Surrogate-model predictions for known or invented materials (not simulated directly)

We ran ML-HSE06 + SOC on the interface of AlAs with Si<sub>1−x</sub>Ge<sub>x</sub> (x = 0.96875) grown on GaAs(001) (remark: this method failed a lab check) and found that its conduction-band offset (Si<sub>0.03125</sub>Ge<sub>0.96875</sub> minus AlAs) is 0.02 eV.
We ran ML-HSE06 + SOC on In0.1875Ga0.8125As/AlAs0.8125P0.0625Sb0.125 on Al0.6875Ga0.3125As(110) (remark: this method failed a lab check) and found that its conduction-band offset (AlAs<sub>0.8125</sub>P<sub>0.0625</sub>Sb<sub>0.125</sub> minus In<sub>0.1875</sub>Ga<sub>0.8125</sub>As) is 0.16 eV.
We ran ML-HSE06 + SOC on the interface of GaAs<sub>1−x</sub>Sb<sub>x</sub> (x = 0.875) with GaAs<sub>1−x</sub>Sb<sub>x</sub> (x = 0.9375) grown on In<sub>0.8125</sub>Ga<sub>0.1875</sub>As(110) (remark: this method failed a lab check) and found that its conduction-band offset (GaAs<sub>0.0625</sub>Sb<sub>0.9375</sub> minus GaAs<sub>0.125</sub>Sb<sub>0.875</sub>) is 0.08 eV.
We ran ML-HSE06 + SOC on the interface of Ge with AlAs<sub>1−x</sub>P<sub>x</sub> (x = 0.5) grown on InP(110) (remark: this method failed a lab check) and found that its conduction-band offset (AlAs<sub>0.5</sub>P<sub>0.5</sub> minus Ge) is 0.35 eV.